Formula & Method & Shortest distance across [Å] \\
\hline
Pr(0001) [P6_3/mmc] with a Lu2O3(100) [Ia-3] overlayer & ML-r2SCAN+rVV10 & 2.26 \\